Approximate values from a learned model (not first-principles results).

crystalline Zr3AlN4/a-ZrO2 interface, with 2 O/nm² at the interface by ML-r2SCAN (remark: a learned potential made the glass; this method failed a lab check) -> Φm,eff 3.51 eV
1L PdSe2 contacted by Ag(110) by ML-r2SCAN+rVV10 -> Wad (unrelaxed) 1.00 J/m²
La15Nb7Zn4Ag7Au8 (R3m) by ML-r2SCAN -> ωp 1.72 eV
La6Al3W6O22 (#139) by ML-r2SCAN+U -> hole effective mass mh* 3.6 m0